Surrogate-model predictions

surrogate HSE run on β-Si3N4, Ca replacing Si neighboring S replacing N (Ca_Si–S_N) finished: association energy ((Ca_Si–S_N)^{×} from Ca_Si′ + S_N^{•}, positive if bound) = 1.44 eV
estimated HSE run on beta-Ga2O3, B replacing Ga neighboring Be replacing Ga (B_Ga–Be_Ga) (remark: shallow levels aren't counted) finished: (−/0) thermodynamic transition level above the valence band edge = 1.37 eV